* HfSiO4 with a MgTl overlayer: ML-DFT-r2SCAN (remark: a learned potential made the glass) unrelaxed W_sep 1.0 J m⁻²
* ZrO2 with a Sn3Mg overlayer: ML-DFT-r2SCAN (remark: a learned potential made the glass) unrelaxed W_sep 1.3 J m⁻²
* ZrO2 with a crystalline HfYC2 overlayer, with 2 interfacial O atoms per nm²: ML-DFT-r2SCAN (remark: a learned potential made the glass) unrelaxed W_sep 4.5 J m⁻²
* ZrO2 with a largely disordered Rh3Y overlayer: ML-DFT-r2SCAN (remark: a learned potential made the glass) unrelaxed W_sep 3.7 J m⁻²
* HfSiO4 with a WCr overlayer, with 7 interfacial O atoms per nm²: ML-DFT-r2SCAN (remark: a learned potential made the glass) unrelaxed W_sep 1.3 J m⁻²
* Al2O3 with a crystalline NbNi overlayer: ML-DFT-r2SCAN (remark: a learned potential made the glass) unrelaxed W_sep 2.9 J m⁻²
* PdW on amorphous HfO2 with 2 O/nm² between them: ML-DFT-r2SCAN (remark: a learned potential made the glass) unrelaxed W_sep 2.4 J m⁻²
* Zr3Ru on amorphous Al2O3: ML-DFT-r2SCAN (remark: a learned potential made the glass) unrelaxed W_sep 3.4 J m⁻²